Formula & Method & Remark & Result \\
\hline
junction between AlSb and InGaAs (In content 81.25%), (001) orientation, at the in-plane lattice constant of Al$_{0.5625}$Ga$_{0.4375}$Sb & ML-HSE06 with spin–orbit coupling & this method failed a lab check & conduction band discontinuity ΔE$_{c}$ (positive if higher in In$_{0.8125}$Ga$_{0.1875}$As) -1.44 eV \\
junction between AlAsP (P content 6.25%) and In$_{0.0625}$Al$_{0.375}$Ga$_{0.5625}$As, (001) orientation, at the in-plane lattice constant of GaAs & ML-HSE06 with spin–orbit coupling & this method failed a lab check & conduction band discontinuity ΔE$_{c}$ (positive if higher in In$_{0.0625}$Al$_{0.375}$Ga$_{0.5625}$As) 0.19 eV \\